Machine-learning estimates, not calculations

cubic Sc2O3, selenium substituting for oxygen next to zirconium substituting for scandium (SeO–ZrSc) by ML-HSE06 hybrid DFT => pairing energy ((Se_O–Zr_Sc)^• from Se_O^× + Zr_Sc^•, positive = bound) 0.12 eV